ML-r²SCAN+rVV10 gives tetragonal Ba4Sc7GaSb25 (I-4m2, No. 119) a mean imaginary part of the interband dielectric function from 800 to 2500 nm of 30.